Compound; Space group; Functional; Result
CuAlTeO6; P-1; ML-r2SCAN+U; compression modulus 148 GPa
TbCaPt6; Fm-3m, #225; ML-r²SCAN; electron-phonon resistivity at 300 K 16 μΩ cm